Surrogate-model predictions

monoclinic HfO2 (space group P21/c), Si on O's site next to Y on Hf's site; ML-predicted HSE; association energy (positive means attraction) for (Si<sub>O</sub>-Y<sub>Hf</sub>) (q = -1) from Si<sub>O</sub> (q = 0) + Y<sub>Hf</sub> (q = -1) 0.28 eV
wurtzite GaN (space group P6<sub>3</sub>mc, hexagonal), niobium–gallium complex (Nb<sub>Ga</sub>–Ga<sub>i</sub>); ML-estimated HSE (remark: shallow levels aren't counted); E(3+/2+) - E<sub>VBM</sub> 1.88 eV